Surrogate-model predictions

Task: estimate the ML-predicted r²SCAN+rVV10 result for CuInS2 (101) grown on SrN6 (113).
Answer: work of separation 0.63 J/m²

Task: estimate the ML-predicted r²SCAN+rVV10 result for R-3m Ba3P2O8(0001) on Fm-3m Li2O(111).
Answer: work of separation 0.54 J/m²

Q: What does ML-predicted r²SCAN+rVV10 give for BaSnO3 (100) grown on CuScO2 (11-22)?
A: The work of separation is 2.2 J/m².

Q: What does ML-predicted r²SCAN+rVV10 give for Cmcm HfGe2(001) on P4/nmm CaHCl(001) (remark: this method failed a lab check: work of separation)?
A: The work of separation is 0.48 J/m².

Task: estimate the ML-predicted r²SCAN+rVV10 result for Ti3Ge (110) grown on ZnWO4 (010) (remark: this method failed a lab check: work of separation).
Answer: work of separation 2.15 J/m²

Q: What does ML-predicted r²SCAN+rVV10 give for ThNi2 (10-11) grown on NbRh3 (100)?
A: The work of separation is 4.15 J/m².

Q: What does ML-predicted r²SCAN+rVV10 give for LaRh (001) grown on CoGa (111)?
A: The work of separation is 3.2 J/m².

Q: What does ML-predicted r²SCAN+rVV10 give for BaAgP (0001) grown on CaI2 (0001)?
A: The work of separation is 0.31 J/m².

Q: What does ML-predicted r²SCAN+rVV10 give for NaTmS2 (0001) grown on hexagonal CdSe (11-20)?
A: The work of separation is 0.39 J/m².

Task: estimate the ML-predicted r²SCAN+rVV10 result for Ga4GeO8 (001) grown on Gd3BiO3 (100).
Answer: work of separation 1.37 J/m²

Task: estimate the ML-predicted r²SCAN+rVV10 result for AlInP2 (100) [zincblende (110)] grown on Nb2Se9 (001).
Answer: work of separation 0.46 J/m²

Q: What does ML-predicted r²SCAN+rVV10 give for Pm-3m ZrRu(100) on P42/mnm FeF2(110) (remark: this method failed a lab check: work of separation)?
A: The work of separation is 3.01 J/m².